ML estimates for materials that may not exist (not first-principles results):

ML-r²SCAN run on CsCdVO4 (Pnma, orthorhombic), (210)-oriented surface finished: E_surf = 0.41 J m-2
ML-r²SCAN run on Mg3As (P63/mmc), (10-10) surface finished: E_surf = 0.51 J m-2